Surrogate-model predictions

{"formula": "SrTiO3(100) (Pm-3m) on GaSb(100) (F-43m)", "xc": "ML-estimated r2SCAN+rVV10", "work of separation [J/m²]": 0.87}
{"formula": "Cu(111) on Co-ended CoSi(111) (FeSi structure)", "xc": "ML-estimated r2SCAN+rVV10", "remark": "this method has passed no lab check, and failed one on pairs that react", "work of separation [J/m²]": 2.92}